Rough figures, taken from calculations and perturbed at random

Si2N2O in Cmc21, H migration by the interstitial mechanism, orthorhombic, charge +1 by approximate r²SCAN → migration barrier (along [0 0 1]) 1.28 eV
gallium phosphide GaP in #216, diffusion of interstitial arsenic, zinc-blende, -1 charge state by approximate r²SCAN → migration barrier (in all three dimensions) 0.83 eV